Rough figures, taken from calculations and perturbed at random.

[approximate r2SCAN+rVV10 with HSE06 band edges] The valence band discontinuity ΔE_v (positive if higher in InS) for Pnnm InS(101) on C2/m BaBiO3(001) is about -0.24 eV.
Based on approximate HSE06, the energy of the highest-lying transition state in which the impurity atom moves for S migration by the vacancy mechanism in TiO2 (P42/mnm, rutile, on O's site, paired with a vacancy of O, charge +2) is estimated at about 0.2 eV.
The ΔΦ_Bn that approximate r2SCAN (VASP, relaxed, force limit: 0.01) assigns to Si0.5Ge0.5 contacted by amorphous Ti0.50(Si,Ge)0.50 (wide sample 1) with S in place of Ge at site 7 of plane 3 (neighboring atoms: 2 Ge, 2 Si) is about -0.40 eV.
[approximate r2SCAN] The lowest total energy found for defects 3.56 Å apart minus that of the nearest pair in the -2 charge state for a vacancy of O next to a vacancy of Ti in rutile TiO2 (P42/mnm) (remark: sensitive to the host's soft mode) is 1.03 eV.
